Machine-learning estimates, not calculations

At the ML-estimated HSE06 hybrid DFT level, As on Hf's site next to S on O's site in monoclinic HfO2 (P21/c) (remark: shallow levels aren't counted) shows a transition level below conduction band (+5/+3) of 4.31 eV. At the ML-estimated HSE06 hybrid DFT level, a selenium atom occupying an oxygen lattice site complexed with interstitial hydrogen in monoclinic zirconia (P2₁/c) (remark: shallow levels aren't counted) shows a transition level above valence band (+3/+1) of 1.52 eV. At the ML-HSE06 hybrid DFT level, interstitial manganese complexed with interstitial nitrogen in 4H-silicon carbide shows a binding energy (positive if they attract) (Mn_i(+2) + N_i(0) → Mn_i–N_i(+2)) of 2.16 eV. At the estimated r2SCAN meta-GGA level, interstitial chromium diffusion in trigonal silica (P3₂21) (α-quartz, q=+1) shows a migration barrier of 0.33 eV.